Estimated by a model fitted to DFT

When a film of V$_{3}$B$_{2}$(201) on LiH(100) is calculated with ML-r2SCAN+rVV10 (remark: this method failed a lab check: work of separation), the work of separation (WoS) is 1.55 J/m^2.

When a film of CoAl(110) on BaO-terminated cubic perovskite-type BaTiO$_{3}$(001) is calculated with ML-r2SCAN+rVV10 (remark: this method failed a lab check: a work of adhesion's change between two substrates), the interfacial cleavage energy is 0.81 J/m^2.

When a film of CuBr(110) on MgAl$_{2}$O$_{4}$(100) is calculated with ML-r2SCAN+rVV10, the work of separation (WoS) is 0.65 J/m^2.

We ran ML-r2SCAN+rVV10 on Fm-3m TiC(100) on P63/mmc Zr(10-10) and found that its work of separation (WoS) is 3.28 J/m^2.

We ran ML-r2SCAN+rVV10 on Fm-3m Co2MnGa(100) on I4/mmm Sr3Ti2O7(001) (remark: this method failed a lab check: work of separation) and found that its work of separation (WoS) is 1.68 J/m^2.

We ran ML-r2SCAN+rVV10 on a film of Ba$_{2}$PCl(10-14) on Ag$_{2}$SiS$_{3}$(001) and found that its work of separation (WoS) is 0.97 J/m^2.

When a film of NdHg(100) on Cu$_{2}$CdSnS$_{4}$(001) is calculated with ML-r2SCAN+rVV10 (remark: this method failed a lab check: work of separation), the work of separation (WoS) is 3.15 J/m^2.

We ran ML-r2SCAN+rVV10 on a film of NiSi$_{2}$(111) on Pd$_{2}$Si(0001) and found that its work of separation (WoS) is 3.07 J/m^2.

When a film of ZrN(100) on Ba$_{2}$Nb$_{5}$O$_{9}$(001) is calculated with ML-r2SCAN+rVV10, the work of separation (WoS) is 1.54 J/m^2.

When a film of PdCoO$_{2}$(01-15) on Mo$_{2}$C(111) is calculated with ML-r2SCAN+rVV10, the work of separation (WoS) is 3.98 J/m^2.

We ran ML-r2SCAN+rVV10 on a film of PdGa(111) on Fe(110) and found that its work of separation (WoS) is 3.26 J/m^2.

We ran ML-r2SCAN+rVV10 on a film of BaSnO$_{3}$(100) on Co$_{3}$O$_{4}$(100) and found that its work of separation (WoS) is 2.24 J/m^2.